Properties predicted by machine learning for real and hypothetical materials (not simulated directly):

[ML-r2SCAN+rVV10 with HSE06 band edges] GaSe in P-6m2, F on Se's site, in the growth that favours it most (remark: further charges may be stable): defect formation enthalpy with the Fermi energy at midgap = 1.65 eV
[ML-r2SCAN+rVV10 with HSE06 band edges] K₂Mg₇Zn₇Cd₁₄Se₃₀ in P2₁/c, Se monovacancy (V_Se), at the chemical potential limit most favorable to the defect (remark: further charges may be stable): defect formation enthalpy with the Fermi energy at midgap = 1.31 eV
[ML-r2SCAN with HSE06 band edges] La₃Y₂Al₃O₁₂ in Ia3̄d, F on the O site (F_O), at the chemical potential limit most favorable to the defect (remark: further charges may be stable): defect formation enthalpy with the Fermi energy at midgap = -0.99 eV
[ML-r2SCAN with HSE06 band edges] HfO₂ in Pnma, In on the Hf site (In_Hf), at the chemical potential limit most favorable to the defect (remark: further charges may be stable): defect formation enthalpy with the Fermi energy at midgap = 0.91 eV
[ML-r2SCAN+rVV10 with HSE06 band edges] Ba2BiInS5 in Cmc21, In vacancy, in the growth that favours it most (remark: further charges may be stable): defect formation enthalpy with the Fermi energy at midgap = 1.16 eV
[ML-r2SCAN with HSE06 band edges] K₃NaIrO₆ in R3̄c, Sr on the K site (Sr_K), at the chemical potential limit most favorable to the defect (remark: further charges may be stable): defect formation enthalpy with the Fermi energy at midgap = -0.13 eV
[ML-r2SCAN with HSE06 band edges] SrCuScSe₃ in P2₁/m, F on the Se site (F_Se), at the chemical potential limit most favorable to the defect (remark: further charges may be stable): defect formation enthalpy with the Fermi energy at midgap = 1.60 eV
[ML-r2SCAN with HSE06 band edges] BiAlSb2S6 in P21/m, interstitial S, in the growth that favours it most (remark: further charges may be stable): defect formation enthalpy with the Fermi energy at midgap = 1.10 eV